{"compound": "LaYO3", "space_group": "Pnnm", "system": "(221) surface", "method": "ML-r2SCAN", "E_vac − E_VBM [eV]": 5.22}
{"compound": "monolayer InSe on RuO2(110)", "method": "ML-r²SCAN+rVV10", "unrelaxed work of separation W_sep [J m⁻²]": 0.35}
{"compound": "monolayer BiOCl on Ir(100)", "method": "ML-r²SCAN+rVV10 with HSE06 band edges", "remark": "this method failed a lab check", "n-type barrier height [eV]": -0.01}
{"compound": "intermetallic Nb₄FeRu₃", "space_group": "Pmmm", "method": "ML-r2SCAN", "Drude plasma energy ħΩ_p [eV]": 4.11}
{"compound": "Sn₂SiSe₄", "space_group": "P2₁/m", "system": "substitutional Bi impurity at the Se site", "method": "an ML model of the study of a defect (r²SCAN+rVV10, against HSE06's band edges)", "remark": "further charges may be stable", "energy of formation of the defect with the Fermi energy at the gap centre, in the growth limit that favours it [eV]": 0.99}
{"compound": "GaAs₁₋ₓPₓ (x = 0.0625)/In₀.₄₃₇₅Al₀.₅₆₂₅As₀.₃₇₅P₀.₆₂₅ heterostructure grown on GaAs(001)", "method": "ML-HSE06 with spin–orbit coupling", "remark": "this method failed a lab check", "valence band offset ΔE_v (positive if lower in In₀.₄₃₇₅Al₀.₅₆₂₅As₀.₃₇₅P₀.₆₂₅) [eV]": 0.51}
{"compound": "Cs6Li2SiS6", "space_group": "C2/m", "method": "ML-r²SCAN+rVV10", "average electron effective mass [m_0]": 0.66}
{"compound": "amorphous Al72La28 oxynitride with 47% N", "method": "ML-r²SCAN+rVV10", "remark": "a learned potential made the glass", "mass density [g/cm^3]": 4.34}
{"compound": "PtTe₂ monolayer/Cd (0001) interface", "method": "ML-r²SCAN+rVV10", "unrelaxed work of separation W_sep [J m⁻²]": 0.57}
{"compound": "In0.75Ga0.25As/InP on In0.0625Ga0.9375Sb(001)", "method": "ML-HSE06 with spin–orbit coupling", "remark": "this method failed a lab check", "valence band offset ΔE_v (positive if lower in InP) [eV]": 0.30}
{"compound": "amorphous Si₀.₅₇Na₀.₂₆P₀.₀₉Ba₀.₀₈O₁.₅₇₅", "method": "ML-r²SCAN with HSE06's shift", "remark": "a learned potential made the glass; this method failed a lab check", "predicted optical band gap E_g from the Tauc plot [eV]": 6.27}
{"compound": "KAs4N7", "space_group": "Pnma", "method": "ML-r2SCAN", "ε_s": 11.3}
{"compound": "barium silver oxide (Ba₃Ag₂O₉)", "space_group": "Cc", "method": "ML-r2SCAN", "clamped-ion dielectric permittivity ε(∞)": 6.27}
{"compound": "Au(001) on SrF2(110) (fluorite structure)", "method": "ML-r²SCAN+rVV10 with HSE06 band edges", "n-type barrier height [eV]": 5.01}
{"compound": "GaMo4Se4S4", "space_group": "F-43m", "method": "ML-r2SCAN", "average electron effective mass [m_0]": 11.3}
{"compound": "strontium phosphide (Sr₅P₃)", "space_group": "P6₃/mcm", "method": "ML-r²SCAN+rVV10", "Drude plasma energy ħΩ_p [eV]": 0.37}
{"compound": "K₆Ba₂Co₆Cu₁₁H₃S₂₀", "space_group": "Aem2", "method": "ML-r²SCAN+D4", "bulk modulus B [GPa]": 44.0}
{"compound": "amorphous B53Zn24Si23 oxide", "method": "ML-r²SCAN+rVV10", "remark": "a learned potential made the glass", "energy of formation from the elements [eV atom⁻¹]": -2.44}
{"compound": "amorphous Rh72Sr21Si7 oxide", "method": "ML-r2SCAN", "remark": "a learned potential made the glass", "form. energy [eV atom⁻¹]": -2.11}
{"compound": "B₁₃H₁₄Cl₂N₂O₂RuS", "space_group": "P1̄", "method": "ML-r²SCAN+rVV10", "average electron effective mass [m_0]": 12.2}
{"compound": "RbZrMn₃PbF₁₃", "space_group": "P3̄", "system": "T = 300 K", "method": "ML-r²SCAN+U", "κ_lat without phonon-isotope scattering [W/(m K)]": 0.92}
{"compound": "CrW on a HfO₂ substrate", "method": "ML-r2SCAN", "remark": "a learned potential made the glass", "unrelaxed work of separation [J m⁻²]": 3.01}
{"compound": "copper calcium indium selenide (CuCa₂InSe₄)", "space_group": "Cm", "method": "ML-r²SCAN+rVV10", "formation enthalpy [eV atom⁻¹]": -1.33}
{"compound": "KTaO3/KTa0.75Sb0.25O3 on SrTiO3(001)", "method": "an ML model of a dielectric-dependent hybrid with spin–orbit coupling", "remark": "this method failed a lab check", "conduction band offset ΔE_c (positive if lower in KTaO₃) [eV]": 0.26}